Machine-learning estimates, not calculations

NiS(11-20) (R3m) on ZrC(100) (Fm-3m) | ML-predicted r2SCAN+rVV10 | separation work: 1.52 J/m2
PaIr3(111) (Pm-3m) on YCu5(0001) (P6/mmm) | ML-predicted r2SCAN+rVV10 | separation work: 4.13 J/m2
Li(100) (Im-3m) on LaSn3(100) (Pm-3m) | ML-predicted r2SCAN+rVV10 | separation work: 1.89 J/m2
CuAu3(110) (Pm-3m) on Pb(110) (Fm-3m) | ML-predicted r2SCAN+rVV10 | separation work: 1.82 J/m2